P43212 ZnP2(001) on P4/nmm Bi2OS2(001)
functional: ML-r2SCAN+rVV10 with HSE06 band edges
valence band offset E<sub>v</sub>(ZnP<sub>2</sub>) − E<sub>v</sub>(Bi<sub>2</sub>OS<sub>2</sub>): 0.4 eV

SrTiO<sub>3</sub>/K<sub>0.5</sub>Na<sub>0.5</sub>SbO<sub>3</sub> interface on Ca<sub>0.5</sub>Pb<sub>0.5</sub>Zr<sub>0.5</sub>Ge<sub>0.5</sub>O<sub>3</sub>(001)
functional: an ML model of a dielectric-dependent hybrid with spin–orbit coupling
remark: this method failed a lab check
conduction band offset E<sub>c</sub>(K<sub>0.5</sub>Na<sub>0.5</sub>SbO<sub>3</sub>) − E<sub>c</sub>(SrTiO<sub>3</sub>): -2.0 eV